# Approximate values from a learned model for possibly hypothetical materials

[ML-r²SCAN] Al12Cu6Ru2Zn9 (211) (I4/m): surface energy = 1.2 J/m2
[ML-r²SCAN] TiMn6Al5 (Immm), (100) surface: work function = 4.5 eV
[ML-r2SCAN+rVV10 with HSE06 band edges] ScAl3(100) contact to BeAl2O4(100) (remark: this method failed a lab check): electron barrier = 4.1 eV
[ML-r²SCAN] Li2ZnGaFe26Sn6 (P-3m1), (10-11) surface: work function = 4.0 eV